These calculated values have been blurred a little, so none is exact.

What does approximate HSE give for the (−1/−2) level relative to the valence band maximum of C on As's site next to a vacancy of As in cubic BAs (F-43m) (remark: C_As–v_As(-1) can rearrange into a lower defect; C_As–v_As(-2) can rearrange into a lower defect; at or just beyond a band edge in HSE06)? 2.19 eV.
According to approximate HSE, the migration barrier for 3D diffusion for Ti hopping between interstitial positions in zincblende GaAs (charge state +2, unpaired electrons: 2) equals about 1.50 eV.
The E_seg relative to the bulk obtained with approximate r2SCAN (VASP, relaxed, k points: 4) for As for Si in plane 3 (site 1, with 4 Si as neighbours) at a contact of amorphous Ti0.33Si0.67 on Si, sample 1 is about -0.90 eV.
For the Ti(In)-Va(In) associate in bixbyite In₂O₃, we find the approximate HSE metastable (0/−1) level's depth below the conduction band minimum to be 0.77 eV.
Estimated complex binding energy for (Si(Hf)–Sr(Hf))× from Si(Hf)× + Sr(Hf)× (energy released on pairing) for the Si(Hf)-Sr(Hf) associate in HfZrO₄ (Pc, chemically ordered alloy) (remark: the host may rearrange around Si_Hf–Sr_Hf(0)) (approximate PBE0): about 1.86 eV.
In this work, the VBO (InP relative to In₀.₁₂₅Al₀.₈₇₅As) for the InP/In₀.₁₂₅Al₀.₈₇₅As heterojunction on a (001) In₀.₈₁₂₅Ga₀.₁₈₇₅P substrate at the approximate HSE06 with spin–orbit coupling level is 0.2 eV.
With the approximate HSE functional, the complex binding energy for (Sr(Hf)–Ta(Hf))•• from Sr(Hf)• + Ta(Hf)• (energy released on pairing) for the Sr(Hf)-Ta(Hf) associate in monoclinic HfO₂ (P2₁/c) (remark: the host may rearrange around Sr_Hf–Ta_Hf(+2); the host may rearrange around Sr_Hf(+1)) works out to -0.34 eV.
[approximate HSE06 with spin–orbit coupling] The VBO (GaAs relative to Al₀.₅Ga₀.₅As₀.₈₇₅P₀.₁₂₅) for the GaAs/Al₀.₅Ga₀.₅As₀.₈₇₅P₀.₁₂₅ heterojunction on a (001) GaAs substrate is about 0.27 eV.
